Estimated by a model fitted to DFT

beta-Si3N4 (P63/m), interstitial Li in the first coordination shell of Zr on the Si sublattice | ML-predicted HSE06 (remark: shallow levels aren't counted) | charge transition level (-2/-3) below the conduction band minimum: 0.15 eV
GeO2, Nb_Ge–V_Ge complex in charge state -3, rutile | estimated r2SCAN | migration energy: 3.33 eV
hexagonal La2O3, nearest-neighbor pair of Zn in place of one La atom and In in place of one La atom | ML-predicted HSE06 (remark: shallow levels aren't counted) | energy of the -1/-3 transition above the valence band top: 4.72 eV
h-BN (P63/mmc), interstitial H atom directly beside Br on the N sublattice | ML-estimated HSE06 | complex binding energy for total charge +1: 3.82 eV
diamond cubic Si (Fd-3m), pair made of a hydrogen interstitial and a vanadium interstitial | surrogate HSE | binding energy Eb for (H_i–vanadium_i)⁺ from H_i⁰ + vanadium_i⁺ (positive if bound): 1.86 eV
monoclinic HfO2, interstitial K next to interstitial Li | ML-estimated HSE06 | reaction energy gain for K_i(+1) + Li_i(+1) → K_i–Li_i(+2): -0.08 eV
germanium, vacancy-mediated Cd_Ge (V_Ge partner), q = -4 | ML-predicted r2SCAN | migration barrier: 1.52 eV
cubic Sc2O3 (Ia-3), single N atom replacing O paired with As on the O sublattice at nearest-neighbour distance | surrogate HSE06 | binding energy (positive if they attract) (As_O(+4) + N_O(+2) → As_O–N_O(+6)): 1.14 eV
ZnSe, Ti on interstitial sites with charge 0, zinc-blende | ML-HSE06 | migration barrier: 1.16 eV
litharge-type SnO, B_Sn-Cl_O complex | ML-estimated HSE06 (remark: shallow levels aren't counted) | thermodynamic +1/0 level above the valence band: 0.09 eV
4H-SiC, substitutional B on the Si sublattice paired with I replacing a Si atom | ML-HSE06 | association energy for B_Si(-1) + I_Si(+1) → B_Si–I_Si(0): 0.82 eV
rutile SnO2, Fe in place of one Sn atom next to Fe on the Sn site | ML-estimated HSE06 | binding energy (positive if they attract) (Fe_Sn(0) + Fe_Sn(0) → Fe_Sn–Fe_Sn(0)): 0.24 eV
zinc-blende ZnTe, vacancy on the zinc site beside carbon substituting for tellurium | surrogate HSE06 | binding energy (positive if they attract) (Fermi level at the valence band's top): 0.64 eV
α-Al2O3, Y at a site normally held by Al with substitutional W on the Al site as its nearest neighbour | ML-estimated HSE06 (remark: shallow levels aren't counted) | -2/-3 level relative to the VBM: 7.74 eV
wurtzite BeO, substitutional Li on the Be sublattice next to interstitial F | estimated HSE06 | fixed-charge binding energy for Li_Be(-1) + F_i(+1) → Li_Be–F_i(0): 1.62 eV
w-AlN, nearest-neighbor pair of an extra, interstitial Fe atom and Zr at an Al site | ML-predicted HSE06 | binding energy (attraction positive) for Zr_Al(+1) + Fe_i(0) → Zr_Al–Fe_i(+1): 0.56 eV
bixbyite Y2O3, C_O-F_O pair | surrogate HSE06 (remark: shallow levels aren't counted) | thermodynamic charge transition level (0/-1) from the valence band: 3.32 eV
monoclinic Ga2O3, Mg_Ga-P_O complex | ML-estimated HSE06 | complex binding energy for total charge -2: -0.89 eV
SiGe, ordered as zinc blende (the real alloy is random), Al_Ge-In_Si complex | surrogate HSE06 (remark: shallow levels aren't counted) | 0/-1 thermodynamic level below the CBM: 0.95 eV
rock-salt MgO, F on the O sublattice and the Fe interstitial side by side | surrogate HSE06 (remark: shallow levels aren't counted) | E(+3/+2) − E_VBM: 2.22 eV
Si2N2O, Ta interstitial in the +1 charge state, orthorhombic | surrogate r2SCAN | rate-limiting migration barrier: 0.96 eV
fluorite CaF2, O_F-Si_Ca pair | estimated HSE06 | energy lowering upon pairing, O_F(-1) + Si_Ca(+2) → O_F–Si_Ca(+1): 2.48 eV
InGaZnO4 (P2/m), complex of a single Lu atom replacing Ga and substitutional Na on the In site at nearest-neighbour separation, an ordered alloy | surrogate HSE06 (remark: shallow levels aren't counted) | transition level for 0/-1 relative to the VBM: 0.66 eV
monoclinic ZrO2, substitutional titanium on the zirconium sublattice next to an extra, interstitial cobalt atom | estimated HSE06 | binding energy of the pair in charge state +1: 0.35 eV
ZB GaAs, Se at a site normally held by As and Hf occupying one Ga site side by side | estimated HSE06 (remark: shallow levels aren't counted) | transition level above valence band (+2/0): 1.11 eV
zinc-blende AlAs, Ca at an Al site paired with Ga substituting for As | estimated HSE06 (remark: shallow levels aren't counted) | energy of the +1/0 transition above the valence band top: 0.31 eV
LaAlO3 (R-3c), Au migration by the interstitial mechanism, rhombohedral, charge +3 | estimated HSE06 | long-range migration barrier: 2.32 eV
cuprite Cu2O, Ge in place of one Cu atom next to a Na interstitial | ML-predicted HSE06 | binding energy evaluated at the conduction band's bottom: 0.79 eV
HfZrO4 (Pc), Te on O's site next to interstitial O, an ordered alloy | ML-predicted HSE06 | binding energy associated with Te_O(+4) + O_i(0) → Te_O–O_i(+4): 2.52 eV
bixbyite In2O3, diffusing Pt interstitials in the +4 charge state | ML-predicted HSE06 | energy barrier for diffusion (excluding formation): 1.77 eV
Ag (Fm-3m), interstitially diffusing F, fcc | estimated r2SCAN | energy barrier for diffusion (excluding formation): 0.32 eV
wurtzite ZnO (P63mc), Cu_Zn-Fe_i complex | estimated HSE06 | energy released by the reaction Cu_Zn(0) + Fe_i(+3) → Cu_Zn–Fe_i(+3): 0.59 eV